Formula & Space group & Functional & Bulk modulus of elasticity [GPa] \\
\hline
AsAl2B4 & Immm, no. 71 & ML-DFT (r2SCAN) & 163 \\